The following values are all machine-learning estimates of the named functional's results, rather than calculations or measurements. Some random noise has been added.

The estimated r2SCAN result for the relaxed film-substrate work of separation of the Cu(001)/aluminium diboride-type MgB2(10-11) interface with 6.2 atoms of P per square nanometre (remark: not checked against measurements) is about 1.9 J/m².
The entry for the Sr(001)/BaO-ended BaZrO3(001) (cubic perovskite structure) junction incorporating C at a dose of 1.0e15 cm^-2 (remark: not checked against measurements) records the estimated r2SCAN interfacial work of separation as about 0.4 J/m2.
The estimated r2SCAN+rVV10 value of the separation energy per unit area (after relaxation, impurity kept on the side that minimizes the energy) for the Ni(111)/delafossite-type PtCoO2(01-12) boundary decorated with B at a coverage of 2/3 ML (remark: this method has passed no lab check, and failed one on pairs that react) is about 2.9 J/m2.
Method: estimated r2SCAN+rVV10; property: relaxed work of separation (cost per unit area of detaching the film, with the impurity on the more favourable face); structure: Au(111) on Pt-ended delafossite-type PtCoO2(0001) with B impurities at 1.0e15 cm⁻² between them (remark: this method has passed no lab check, and failed one on pairs that react); value: about 2.27 J/m2.
Our estimated r2SCAN+rVV10 estimate of the relaxed work of adhesion for the Ag(001)/SnO2(110) (rutile structure) junction incorporating 4.7 atoms of F per square nanometre (remark: this method failed a lab check: a work of adhesion's change between two substrates) is 1.85 J/m2.
Evaluating the relaxed work of separation (cost per unit area of detaching the film, with the impurity on the more favourable face) for the interface between Cu(001) and Al2O3(0001) (corundum structure) containing 8.5 atoms of N per square nanometre (remark: not checked against measurements) with estimated r2SCAN gives about 0.3 J/m2.
For the impurity-modified work of separation of W-ended CuAl2-type W2B(001) covered first with 9.7 atoms of O per square nanometre and then with Sn(100) (remark: this method has passed no lab check, and failed one on pairs that react), estimated r2SCAN+rVV10 yields about 0.9 J/m².
For reference, the estimated r2SCAN+rVV10 relaxed separation energy per unit area for the CoAl(110)/WSi-ended W5Si3-type W5Si3(110) interface with a sheet density of 2.2e14 H atoms per cm² (remark: this method has passed no lab check, and failed one on pairs that react) is about 4.0 J/m2.
For the Pt(111)/Ta3N5(110) (pseudobrookite structure) junction incorporating a sheet density of 1.1e15 N atoms per cm² (remark: this method failed its lab check), the relaxed interfacial work of separation expected from estimated r2SCAN+rVV10 is 0.31 J/m2.
The entry for the interface between Co(0001) and fluorite-type CaF2(111) containing 6.6 atoms of Cl per square nanometre (remark: not checked against measurements) records the estimated r2SCAN relaxed work of separation as 0.06 J/m2.
Method: estimated r2SCAN; property: relaxed separation work; structure: TiAl(101) on Hf-ended SrHfO3(101) (orthorhombic perovskite structure) with N at a coverage of 0.40 ML where the two meet (remark: not checked against measurements); value: 1.5 J/m².
Method: estimated r2SCAN; property: film-substrate work of separation (including relaxation, with the impurity remaining on the surface where it is more stable); structure: the Pt3Sn(111)/AlF3(01-12) (rhombohedral trifluoride structure) interface with a sheet density of 2.1e14 S atoms per cm² (remark: not checked against measurements); value: about 0.15 J/m2.
Estimated r2SCAN relaxed separation work (lower of the values for leaving the impurity on the film or on the substrate) for a layer of Ti(0001) on a substrate of HfC(001) (rock salt structure) with Cr at 7.5 atoms per nm² sandwiched between them (remark: not checked against measurements): 4.3 J/m2.
